# Neural-network predictions (not calculations)

We ran ML-r²SCAN+rVV10 on NH4H2PO4 (P212121) and found that its hole mass is 15 m₀.
When Sr4Sm2HoMo3Pb2O18 (P2221) is calculated with ML-r²SCAN+U, the hole mass is 4 m₀.